{"formula": "Ti5Ge3 in contact with F-terminated diamond(110)", "xc": "ML-r2SCAN meta-GGA", "interface energy per unit area [J m⁻²]": -3.72}
{"formula": "CoSi2 in contact with AlSb(110)", "xc": "ML-r2SCAN meta-GGA", "interface energy per unit area [J m⁻²]": 1.30}
{"formula": "ScRu in contact with InGaP2(110)", "xc": "ML-r2SCAN meta-GGA", "interface energy per unit area [J m⁻²]": -0.88}
{"formula": "Mg2Au on GaSb(001)", "xc": "ML-r2SCAN meta-GGA", "interface energy per unit area [J m⁻²]": 0.47}
{"formula": "ScGa3 in contact with CdZnTe2(001)", "xc": "ML-r2SCAN meta-GGA", "interface energy per unit area [J m⁻²]": 0.14}
{"formula": "V2AlC in contact with F-terminated diamond(001)", "xc": "ML-r2SCAN meta-GGA", "interface energy per unit area [J m⁻²]": -2.08}
{"formula": "PtIn2 in contact with GaN(000-1)", "xc": "ML-r2SCAN meta-GGA", "interface energy per unit area [J m⁻²]": 1.77}
{"formula": "VIr in contact with GaAs(001)", "xc": "ML-r2SCAN meta-GGA", "interface energy per unit area [J m⁻²]": 1.23}
{"formula": "Pt2Sn3 in contact with AlGaAs2(001)", "xc": "ML-r2SCAN meta-GGA", "interface energy per unit area [J m⁻²]": 0.81}
{"formula": "Hf3Ge2 in contact with BAs(001)", "xc": "ML-r2SCAN meta-GGA", "interface energy per unit area [J m⁻²]": 0.87}
{"formula": "W5Si3 in contact with Ga2AsSb(110)", "xc": "ML-r2SCAN meta-GGA", "interface energy per unit area [J m⁻²]": 1.44}
{"formula": "ErS in contact with AlGaSb2(001)", "xc": "ML-r2SCAN meta-GGA", "interface energy per unit area [J m⁻²]": 0.27}
{"formula": "RhPb on Si(111)", "xc": "ML-r2SCAN meta-GGA", "interface energy per unit area [J m⁻²]": -0.71}
{"formula": "YB2 in contact with Ga2AsP(110)", "xc": "ML-r2SCAN meta-GGA", "interface energy per unit area [J m⁻²]": 0.38}
{"formula": "Mg2Er on AlGaN2(000-1)", "xc": "ML-r2SCAN meta-GGA", "interface energy per unit area [J m⁻²]": -0.59}
{"formula": "Sc2Pt in contact with Si(110), with B segregation", "xc": "ML-r2SCAN meta-GGA", "interface energy per unit area [J m⁻²]": 0.13}